In₄S₃ (C2/m, #12), temperature: 300; ML-r²SCAN; κL (avg., isotopically pure, 300 K, r2SCAN-BTE): 0.6 W/(m K)
Cs4TeSe (C2/c), at 300 K; ML-r2SCAN+rVV10; lattice thermal conductivity without isotope scattering: 0.4 W/(m K)